# Values estimated by a neural network (not calculations)

We ran ML-r²SCAN with HSE06 band edges on Sn on Bi's site in Ca2BiVO6 (Cmc21) (remark: further charges may be stable) and found that its E_CBM - E(0/-) is 1.91 eV.

We ran ML-r²SCAN with HSE06 band edges on the Sb_Te defect in Li₈N₂Te (I4₁md, #109) (remark: further charges may be stable) and found that its E_CBM - E(0/-) is 2.36 eV.

When S on F's site in Al2Ni(BO3)2F2 (I41/amd) is calculated with ML-r²SCAN with HSE06 band edges (remark: further charges may be stable), the E_CBM - E(0/-) is 3.17 eV.

We ran ML-r²SCAN with HSE06 band edges on vanadium at the aluminum position in Al₇InN₈ (Cm, #8) (remark: further charges may be stable) and found that its E_CBM - E(0/-) is 0.45 eV.

We ran ML-r²SCAN with HSE06 band edges on the Nb_Ti defect in TiAs₂O₇ (titanium pyroarsenate) (C2/c, #15) (remark: further charges may be stable) and found that its E_CBM - E(0/-) is 0.52 eV.

When the Mg_Cd defect in CuCdFeTe₃ (Cm, #8) is calculated with ML-r²SCAN+rVV10 with HSE06 band edges (remark: further charges may be stable), the E_CBM - E(0/-) is 0.06 eV.

We ran ML-DD-RSH-CAM on the O_Sb defect in AcSb₇Te₁₂ (C2/m, #12) (remark: further charges may be stable) and found that its E_CBM - E(0/-) is 0.61 eV.

When the Ti_Ge defect in Hf₃Ge₂Se₇S (C2/c, #15) is calculated with ML-HSE06 hybrid DFT (remark: further charges may be stable), the E_CBM - E(0/-) is 0.12 eV.

When the V_Pb defect in PbCuAsO₄ (P1, #1) is calculated with ML-r²SCAN with HSE06 band edges (remark: further charges may be stable), the E_CBM - E(0/-) is 2.68 eV.

When the As_Sn defect in CaZnSnAs₂ (Cmc2₁, #36) is calculated with ML-r²SCAN with HSE06 band edges (remark: further charges may be stable), the E_CBM - E(0/-) is 0.39 eV.

When the Laᵢ defect in La₃GaO₆ (Cmc2₁, #36) is calculated with ML-r²SCAN with HSE06 band edges (remark: further charges may be stable), the E_CBM - E(0/-) is 0.92 eV.

We ran ML-r²SCAN+rVV10 with HSE06 band edges on the V_Cd defect in CdAl₂Te₄ (I4̄, #82) (remark: further charges may be stable) and found that its E_CBM - E(0/-) is 2.12 eV.